Surrogate-model predictions

We ran estimated HSE06 on F on O's site next to Na on Hf's site in HfO2 in Pca21 (remark: shallow levels aren't counted) and found that its (0/-2) level measured from the valence band maximum is 1.41 eV.